Estimates, from a fitted model

Columns: ML-estimated resistivity [microhm-centimetres]; ML-estimated formation enthalpy [eV atom⁻¹]
YbPd2In 25.0, -0.80
K0.92Na0.08Os2O6 300, -1.26
YbSi3Pt 59, -0.72
YbMg2Pb 41.9, -0.42
Fe0.99Ru0.01 12.7, 0.01
Ta0.6Ce0.4Al2 49.0, -0.41
Hf8Ni 110, -0.14
HfCo6Ge4 119, -0.37